Surrogate-model predictions

Interstitial Cu directly beside Ba occupying one B site in bulk hexagonal BN was studied in surrogate HSE06, where its equilibrium binding energy at the conduction band's bottom equals 0.36 eV.

Beryllium on the indium site paired with a beryllium atom occupying an indium site in bixbyite In2O3 was studied in ML-estimated HSE06, where its binding energy of the +2 complex equals 1.02 eV.

Within surrogate HSE06, Ni occupying one Ti site in the first coordination shell of an extra Na atom between lattice sites in tetragonal SrTiO3 is found to have a complex binding energy for total charge +1 of 0.19 eV.

The nearest-neighbour configuration of W occupying one Zr site and Al on the Zr sublattice in HfZrO4 (space group Pc) (an ordered alloy) was studied in estimated HSE06, where its energy released by the reaction Al_Zr(-1) + W_Zr(0) → Al_Zr–W_Zr(-1) equals 0.06 eV.

Within estimated HSE06, a complex of a H atom at an interstitial site and a Na interstitial in beta-Si3N4 is found to have a complex binding energy, H_i(-1) + Na_i(+1) → H_i–Na_i(0) of 1.26 eV.

Within ML-HSE06, P on O's site next to Y on Hf's site in monoclinic HfO2 is found to have an association energy for P_O(+2) + Y_Hf(-1) → P_O–Y_Hf(+1) of 0.77 eV.

The Be_Si-Li_i pair in 4H-SiC (space group P63mc) was studied in ML-predicted HSE06, where its E_B (neutral) equals 4.25 eV.

Within surrogate HSE06, a complex of an extra O atom between lattice sites and Mn at an interstitial site at nearest-neighbour separation in monoclinic Ga2O3 is found to have a binding energy (positive if they attract) (between neutral defects) of 2.02 eV.

The K interstitial paired with the F_N substitutional defect at nearest-neighbour distance in wurtzite GaN (space group P63mc) was studied in ML-HSE06, where its binding energy in the neutral charge state equals 0.47 eV.

Within ML-estimated HSE06, an extra, interstitial Cu atom beside an Ag_W substitution in bulk 2H-WSe2 is found to have a binding energy (attraction positive) for Ag_W(-3) + Cu_i(+1) → Ag_W–Cu_i(-2) of 1.34 eV.

A Ga_Si substitution next to a chlorine interstitial in silicon was studied in ML-HSE06, where its binding energy (positive if they attract) (between neutral defects) equals 1.84 eV.

The Ag_Cd-Mn_i pair in zinc-blende CdTe was studied in ML-estimated HSE06, where its binding energy of the 0 complex equals 0.54 eV.